# Values estimated by a neural network for real and hypothetical materials (not first-principles results)

compound  space group  case  theory  remark  result
lithium  No. 229  dilute limit of Ge doping  ML-r2SCAN meta-GGA  -  enthalpy of solution from the pure element -1.13 eV
Y2Ir3NiGa4  No. 6  -  ML-r2SCAN meta-GGA  -  E_form -0.76 eV per atom
TbCr2Si2  No. 139  -  ML-r2SCAN meta-GGA  4f levels left out  estimated bandgap 0.00 eV
K2Zn3AlF12  R-3m  -  ML-HSE06 hybrid DFT  -  estimated bandgap 0.00 eV